Estimated by a model fitted to DFT

[estimated r²SCAN+rVV10] P21/c Co2Al9(001) on I-42d CdSiAs2(101) (remark: this method failed a lab check: work of separation): work of separation = 1.24 J/m²
[estimated r²SCAN+rVV10] cubic GaAs(100) on cubic KMgF₃(110): work of separation = 0.46 J/m²
[estimated r²SCAN+rVV10] Zr-terminated SrZrO₃(101) (orthorhombic perovskite structure)–Nb(110) interface (remark: this method failed a lab check: a work of adhesion's change between two substrates): work of separation = 1.79 J/m²
[estimated r²SCAN+rVV10] trigonal IrGe₄(101̄0) on orthorhombic AlGaN₂(010) [wurtzite (10-10)] (remark: this method failed a lab check: work of separation): work of separation = 1.81 J/m²
[estimated r²SCAN+rVV10] P6/mmm SrPd5(0001) on C2 Ni5Ge3(100): work of separation = 3.4 J/m²
[estimated r²SCAN+rVV10] trigonal HfSe₂(0001) on tetragonal ScPO₄(100): work of separation = 0.23 J/m²
[estimated r²SCAN+rVV10] hexagonal ScB₂(0001) on cubic MgS(100) (remark: this method failed a lab check: work of separation): work of separation = 1.49 J/m²
[estimated r²SCAN+rVV10] Fm-3m K2SiF6(111) on P3221 SiO2(10-10): work of separation = 0.52 J/m²